Approximate values from a learned model for possibly hypothetical materials.

When Ba8MgMn6Ga2O24 (#227) is calculated with ML-r2SCAN, the isotopically pure average lattice thermal conductivity at 300 K (r2SCAN, BTE) is 3.3 W/m-K.
We ran ML-r2SCAN on LaNbO4 (#141) (at 300 K) and found that its κ_lat without phonon-isotope scattering is 6.7 W/m-K.
When Na2Ba4O5 (#2) is calculated with ML-r2SCAN, the isotopically pure average lattice thermal conductivity at 300 K (r2SCAN, BTE) is 1.55 W/m-K.
When Sr2La2O5 (#166) (at 300 K) is calculated with ML-r2SCAN, the κ_lat without phonon-isotope scattering is 3.9 W/m-K.
We ran ML-r²SCAN+U on Ca3Ti2Al2SnO12 (#4) (at 300 K) and found that its κ_lat without phonon-isotope scattering is 3.9 W/m-K.
We ran ML-r2SCAN on B2MoO6 (#136) (at 300 K) and found that its κ_lat without phonon-isotope scattering is 6.3 W/m-K.
When Gd2MgO2Se2 (R-3m) (temperature: 300) is calculated with ML-r2SCAN, the isotopically pure average lattice thermal conductivity at 300 K (r2SCAN, BTE) is 7.5 W/m-K.
We ran ML-r2SCAN on ordered Mg0.8Cd0.2O (#87) (at 300 K) and found that its κ_lat without phonon-isotope scattering is 10.9 W/m-K.
When LiSiO(OH)3 (Pc) (at 300 K) is calculated with ML-r2SCAN, the κ_lat without phonon-isotope scattering is 4.6 W/m-K.
We ran ML-r2SCAN on MgSnP14 (#62) (temperature: 300) and found that its isotopically pure average lattice thermal conductivity at 300 K (r2SCAN, BTE) is 3.3 W/m-K.
When Mn11As4Te5 (#1) (temperature: 300) is calculated with ML-r²SCAN+rVV10, the isotopically pure average lattice thermal conductivity at 300 K (r2SCAN, BTE) is 1.14 W/m-K.
When Sc4AlN5 (I4/m) is calculated with ML-r2SCAN, the isotopically pure average lattice thermal conductivity at 300 K (r2SCAN, BTE) is 13.1 W/m-K.
We ran ML-r2SCAN on CaTiO3 (Pnma) (at 300 K) and found that its κ_lat without phonon-isotope scattering is 3.7 W/m-K.
We ran ML-r2SCAN on Ba5Si2O9 (#150) (at 300 K) and found that its κ_lat without phonon-isotope scattering is 1.02 W/m-K.
When ZnPt(BO3)2 (#148) (at 300 K) is calculated with ML-r2SCAN, the κ_lat without phonon-isotope scattering is 16.0 W/m-K.
When BaMnSiSe4 (#11) (at 300 K) is calculated with ML-r²SCAN+rVV10, the κ_lat without phonon-isotope scattering is 0.76 W/m-K.
When As3Ir2RhS12 (#44) (at 300 K) is calculated with ML-r²SCAN+rVV10, the κ_lat without phonon-isotope scattering is 7.6 W/m-K.
We ran ML-r2SCAN on LuCa3GaO6 (#160) and found that its isotopically pure average lattice thermal conductivity at 300 K (r2SCAN, BTE) is 3.9 W/m-K.
When Na2BaSiO4 (#62) (at 300 K) is calculated with ML-r2SCAN, the κ_lat without phonon-isotope scattering is 1.61 W/m-K.
We ran ML-r2SCAN on KPbBP2O8 (#9) (at 300 K) and found that its κ_lat without phonon-isotope scattering is 0.96 W/m-K.
When AsP3S6 (#3) is calculated with ML-r²SCAN+rVV10, the isotopically pure average lattice thermal conductivity at 300 K (r2SCAN, BTE) is 2.48 W/m-K.
When Mg3In2S6 (#146) (at 300 K) is calculated with ML-r²SCAN+rVV10, the κ_lat without phonon-isotope scattering is 4.8 W/m-K.
We ran ML-r2SCAN on ordered Ca0.5Sr0.5F2 (#123) (at 300 K) and found that its κ_lat without phonon-isotope scattering is 6.4 W/m-K.
When BaAs4 (#92) (temperature: 300) is calculated with ML-r²SCAN+rVV10, the isotopically pure average lattice thermal conductivity at 300 K (r2SCAN, BTE) is 0.81 W/m-K.